Neural-network predictions for known or invented materials (not calculations).

Formula, Symmetry, Case, Theory, Result
RuNb3(PO4)6, R3, (0001) surface, ML-DFT (r2SCAN), surface energy 0.93 J m⁻²
La3SiP3F2, #4, -, ML-r2SCAN+rVV10, effective mass (holes) 1.12 m_e
ZnTeO4, #216, -, ML-hybrid DFT (HSE06), predicted band gap Eg 4.08 eV
RhGa12Al6, #2, (110) surface plane, ML-DFT (r2SCAN), surface energy 0.69 J m⁻²